interface between diruthenium phosphide and AlGaN$_{2}$(000-1)
functional: ML-r²SCAN with HSE06 band edges
remark: this method failed a lab check
Schottky barrier Φ$_{n}$: 1.94 eV

interface between YGe and AlGaN$_{2}$(0001)
functional: ML-r²SCAN with HSE06 band edges
remark: this method failed a lab check
Schottky barrier Φ$_{n}$: 1.32 eV

interface between Hf$_{5}$Ge$_{3}$ and CdZnTe$_{2}$(001)
functional: ML-r²SCAN with HSE06 band edges
remark: this method failed a lab check
Schottky barrier Φ$_{n}$: 0.71 eV

RhPb on SiGe(001)
functional: ML-r²SCAN with HSE06 band edges
remark: this method failed a lab check
Schottky barrier Φ$_{n}$: 0.77 eV

interface between yttrium monoselenide and AlGaN$_{2}$(10-10)
functional: ML-r²SCAN with HSE06 band edges
remark: this method failed a lab check
Schottky barrier Φ$_{n}$: 1.63 eV

MnSi on H-terminated diamond(111)
functional: ML-r²SCAN with HSE06 band edges
remark: this method failed a lab check
Schottky barrier Φ$_{n}$: 4.86 eV

LaSi on In2AsP(001)
functional: ML-r²SCAN with HSE06 band edges
remark: this method failed a lab check
Schottky barrier Φ$_{n}$: -0.34 eV

interface between Ni$_{2}$Ga$_{3}$ and InAlP$_{2}$(001)
functional: ML-r²SCAN with HSE06 band edges
remark: this method failed a lab check
Schottky barrier Φ$_{n}$: 1.13 eV

interface between Rh$_{2}$Si and H-terminated diamond(001)
functional: ML-r²SCAN with HSE06 band edges
remark: this method failed a lab check
Schottky barrier Φ$_{n}$: 4.91 eV

interface between niobium diboride and zinc oxide (0001)
functional: ML-r²SCAN with HSE06 band edges
remark: this method failed a lab check
Schottky barrier Φ$_{n}$: -0.25 eV

interface between HfOs and aluminum antimonide (001)
functional: ML-r²SCAN with HSE06 band edges
remark: this method failed a lab check
Schottky barrier Φ$_{n}$: 1.02 eV

K on AlGaN2(0001)
functional: ML-r²SCAN with HSE06 band edges
remark: this method failed a lab check
Schottky barrier Φ$_{n}$: 0.52 eV

interface between LaRu$_{2}$ and 4H-SiC(0001)
functional: ML-r²SCAN with HSE06 band edges
remark: this method failed a lab check
Schottky barrier Φ$_{n}$: 1.15 eV

interface between lanthanum monosulfide and silicon(110)
functional: ML-r²SCAN with HSE06 band edges
remark: this method failed a lab check
Schottky barrier Φ$_{n}$: 0.68 eV

Cd on AlN(0001)
functional: ML-r²SCAN with HSE06 band edges
remark: this method failed a lab check
Schottky barrier Φ$_{n}$: 1.95 eV

interface between zirconium monohydride and 3C-SiC(001)
functional: ML-r²SCAN with HSE06 band edges
remark: this method failed a lab check
Schottky barrier Φ$_{n}$: 0.36 eV